Properties predicted by machine learning for possibly hypothetical materials (not simulated directly)

1. monoclinic Pb2O3(100) deposited on orthorhombic RuGa2(111): ML-r2SCAN+rVV10 with HSE06 band edges VBO (Pb2O3 relative to RuGa2) -1.85 eV
2. Bi2P4O13 (C2/c), Bi on O's site: ML-r2SCAN+rVV10 with HSE06 band edges (remark: further charges may be stable) charge-state transition level (0/-) referenced to the VBM 3.89 eV
3. Cu2TiS3 (copper titanium sulfide) (Cc, No. 9), point defect Li_Ti: ML-HSE06 (remark: further charges may be stable) charge-state transition level (0/-) referenced to the VBM 0.18 eV
4. Ho2AlSi2 (holmium aluminum silicide) (Immm, No. 71): ML-r2SCAN plasma frequency ωp 4.21 eV
5. Ag3(NS3)2(N3) (Cmc21), (100) surface, from the bulk band edges: ML-HSE06 ionization potential (IP) 6.30 eV
6. Sc5Ti24SnN34 (scandium titanium tin nitride) (P-3m1, No. 164): ML-PBEsol electron-phonon resistivity at 300 K 59 uOhm cm
7. BiTiNbO6 (bismuth titanium niobium oxide) (P1, No. 1), at 300 K: ML-r2SCAN+U phonon thermal conductivity of the isotopically pure crystal 2.43 W/m·K
8. RuAl(110) on a MoN(0001) (δ-MoN type) substrate: ML-r2SCAN+rVV10 (remark: this method failed a lab check) separation work 3.67 J/m2
9. Mg5O6 (magnesium oxide) (C2/m, No. 12), (510) slab: ML-RPBE RPBE adsorption energy of H 0.06 eV
10. Al(111) on a MgF2(101) (rutile type) substrate: ML-r2SCAN+rVV10 with HSE06 band edges ΦBn 2.48 eV
11. BiTaK2SbBr12(011) surface (P21, No. 4): ML-r2SCAN+rVV10 surface energy per unit area 0.14 J/m2
12. LaSeCl (P63/mmc, No. 194), point defect V_Cl: ML-r2SCAN with HSE06 band edges (remark: further charges may be stable) charge-state transition level (+/0) referenced to the VBM 2.71 eV
13. MgSnO3 (magnesium tin oxide) (I-4, No. 82): ML-PBEsol+U (remark: without LO-TO splitting) top zone-centre optical mode 674 1/cm
14. Si0.1875Ge0.8125/ZnSe0.8125Te0.1875 on Si0.25Ge0.75(001): ML-HSE06 + spin-orbit coupling (remark: this method failed a lab check) VBO (Si0.1875Ge0.8125 relative to ZnSe0.8125Te0.1875) 0.98 eV
15. Ga5As2PS3 (Pmm2): ML-r2SCAN static relative permittivity 10.9
16. MgMn2(LiS3)2 (R3): ML-r2SCAN+U bulk modulus K 54 GPa
17. Mo3Si/6H-SiC(000-1): ML-r2SCAN with HSE06 band edges (remark: this method failed a lab check) ΦBn 1.22 eV
18. AgCdNdCs2Br4Cl4 (Pnma, No. 62): ML-r2SCAN+rVV10 and HSE06 ε∞ 3.24
19. MgTa on amorphous HfO2: ML-r2SCAN (remark: a learned potential made the glass) rigid work of separation 1.98 J/m2
20. Zn(0001)/1L ZrS3: ML-r2SCAN+rVV10 with HSE06 band edges (remark: this method failed a lab check) ΦBn 0.09 eV
21. CaHf4N6 (calcium hafnium nitride) (C2, No. 5), point defect Ca_N: ML-HSE06 (remark: further charges may be stable) charge-state transition level (+/0) referenced to the VBM 1.88 eV
22. Co(0001) on a MgO(110) (rock salt type) substrate: ML-r2SCAN+rVV10 (remark: this method failed a lab check) separation work 2.00 J/m2
23. PbHfO3/BaGeO3 heterostructure on a (001) BiScO3 substrate: an ML model of a dielectric-dependent hybrid + spin-orbit coupling (remark: this method failed a lab check) CBO (BaGeO3 relative to PbHfO3) -2.33 eV
24. Cs2Ac2NpS6 (cesium actinium neptunium sulfide) (C2/m, No. 12): ML-r2SCAN+rVV10 estimated electronic band gap 1.60 eV